ML estimates for known or invented materials (not simulated directly)

When the InP/Zn0.75Cd0.25Se heterojunction, pseudomorphic on GaAs(001) is calculated with ML-HSE06+SOC (remark: this method failed a lab check), the CBO (Zn0.75Cd0.25Se − InP) is 0.09 eV.

We ran ML-HSE06+SOC on the Al0.5625Ga0.4375As0.8125P0.1875/GaAs0.3125P0.6875 heterojunction, pseudomorphic on GaAs(001) (remark: this method failed a lab check) and found that its CBO (GaAs0.3125P0.6875 − Al0.5625Ga0.4375As0.8125P0.1875) is -0.05 eV.

When the GaAs0.3125P0.6875/AlAs heterojunction, pseudomorphic on InAs(001) is calculated with ML-HSE06+SOC (remark: this method failed a lab check), the CBO (AlAs − GaAs0.3125P0.6875) is 0.36 eV.

When In0.8125Ga0.1875As0.1875P0.6875Sb0.125/Al0.125Ga0.875As0.1875Sb0.8125 on GaSb(110) is calculated with ML-HSE06+SOC (remark: this method failed a lab check), the CBO (Al0.125Ga0.875As0.1875Sb0.8125 − In0.8125Ga0.1875As0.1875P0.6875Sb0.125) is 0.57 eV.

When the CdS0.125Te0.875/MgTe heterojunction, pseudomorphic on CdTe(001) is calculated with ML-HSE06+SOC (remark: this method failed a lab check), the CBO (MgTe − CdS0.125Te0.875) is 1.20 eV.

When the MgS0.4375Se0.5625/In0.0625Al0.9375As0.0625P0.9375 heterojunction, pseudomorphic on AlP(001) is calculated with ML-HSE06+SOC (remark: this method failed a lab check), the CBO (In0.0625Al0.9375As0.0625P0.9375 − MgS0.4375Se0.5625) is -0.33 eV.

When Al0.5Ga0.5As0.125Sb0.875/InAs0.375P0.625 on InAs0.5P0.5(001) is calculated with ML-HSE06+SOC (remark: this method failed a lab check), the CBO (InAs0.375P0.625 − Al0.5Ga0.5As0.125Sb0.875) is -0.96 eV.

We ran ML-HSE06+SOC on the Ge/Cd0.25Mg0.75S heterojunction, pseudomorphic on AlAs0.8125Sb0.1875(001) (remark: this method failed a lab check) and found that its CBO (Cd0.25Mg0.75S − Ge) is 0.33 eV.

We ran ML-HSE06+SOC on In0.4375Ga0.5625P/GaP0.9375Sb0.0625 on AlP(110) (remark: this method failed a lab check) and found that its CBO (GaP0.9375Sb0.0625 − In0.4375Ga0.5625P) is 0.23 eV.

We ran ML-HSE06+SOC on the GaAs0.0625Sb0.9375/InAs0.8125P0.1875 heterojunction, pseudomorphic on InP(001) (remark: this method failed a lab check) and found that its CBO (InAs0.8125P0.1875 − GaAs0.0625Sb0.9375) is -0.90 eV.

When Al0.6875Ga0.3125P0.8125Sb0.1875/Si0.15625Ge0.84375 on Si(001) is calculated with ML-HSE06+SOC (remark: this method failed a lab check), the CBO (Si0.15625Ge0.84375 − Al0.6875Ga0.3125P0.8125Sb0.1875) is 0.23 eV.

We ran ML-HSE06+SOC on the In0.4375Ga0.5625As/GaAs heterojunction, pseudomorphic on In0.0625Ga0.9375As(001) (remark: this method failed a lab check) and found that its CBO (GaAs − In0.4375Ga0.5625As) is 0.32 eV.

We ran ML-HSE06+SOC on the In0.1875Al0.8125As0.0625P0.9375/AlAs heterojunction, pseudomorphic on In0.1875Al0.8125As0.0625P0.9375(001) (remark: this method failed a lab check) and found that its CBO (AlAs − In0.1875Al0.8125As0.0625P0.9375) is 0.09 eV.

We ran ML-HSE06+SOC on the In0.125Al0.875As0.125Sb0.875/Al0.875Ga0.125As0.0625Sb0.9375 heterojunction, pseudomorphic on InAs(001) (remark: this method failed a lab check) and found that its CBO (Al0.875Ga0.125As0.0625Sb0.9375 − In0.125Al0.875As0.125Sb0.875) is 0.01 eV.

When the AlAs0.125Sb0.875/GaP0.125Sb0.875 heterojunction, pseudomorphic on In0.375Al0.625As(001) is calculated with ML-HSE06+SOC (remark: this method failed a lab check), the CBO (GaP0.125Sb0.875 − AlAs0.125Sb0.875) is 0.09 eV.

We ran ML-HSE06+SOC on InAs/In0.125Al0.4375Ga0.4375Sb on GaSb(001) (remark: this method failed a lab check) and found that its CBO (In0.125Al0.4375Ga0.4375Sb − InAs) is 1.29 eV.

We ran ML-HSE06+SOC on InP0.6875Sb0.3125/Al0.0625Ga0.9375P0.125Sb0.875 on InP(001) (remark: this method failed a lab check) and found that its CBO (Al0.0625Ga0.9375P0.125Sb0.875 − InP0.6875Sb0.3125) is 0.61 eV.

We ran ML-HSE06+SOC on the HgS/In0.25Ga0.75As0.625Sb0.375 heterojunction, pseudomorphic on InP(001) (remark: this method failed a lab check) and found that its CBO (In0.25Ga0.75As0.625Sb0.375 − HgS) is 0.84 eV.

We ran ML-HSE06+SOC on the Al0.75Ga0.25As0.375P0.4375Sb0.1875/AlAs0.625P0.375 heterojunction, pseudomorphic on GaAs(001) (remark: this method failed a lab check) and found that its CBO (AlAs0.625P0.375 − Al0.75Ga0.25As0.375P0.4375Sb0.1875) is -0.17 eV.

We ran ML-HSE06+SOC on the Al0.6875Ga0.3125As/Al0.4375Ga0.5625As0.8125P0.1875 heterojunction, pseudomorphic on AlAs0.5P0.5(110) (remark: this method failed a lab check) and found that its CBO (Al0.4375Ga0.5625As0.8125P0.1875 − Al0.6875Ga0.3125As) is 0.11 eV.

We ran ML-HSE06+SOC on Al0.5625Ga0.4375As0.0625P0.9375/InN0.4375Sb0.5625 on GaAs(001) (remark: this method failed a lab check) and found that its CBO (InN0.4375Sb0.5625 − Al0.5625Ga0.4375As0.0625P0.9375) is -0.43 eV.

When the Si0.4375Ge0.5625/Mg heterojunction, pseudomorphic on Si(110) is calculated with ML-HSE06+SOC (remark: this method failed a lab check), the CBO (Mg − Si0.4375Ge0.5625) is 0.02 eV.

We ran ML-HSE06+SOC on the In0.5Al0.5P/AlAs0.75P0.25 heterojunction, pseudomorphic on GaAs(110) (remark: this method failed a lab check) and found that its CBO (AlAs0.75P0.25 − In0.5Al0.5P) is -0.07 eV.

We ran ML-HSE06+SOC on the In0.75Ga0.25As0.375P0.625/Zn0.75Hg0.25Se0.3125Te0.6875 heterojunction, pseudomorphic on InP(001) (remark: this method failed a lab check) and found that its CBO (Zn0.75Hg0.25Se0.3125Te0.6875 − In0.75Ga0.25As0.375P0.625) is 0.39 eV.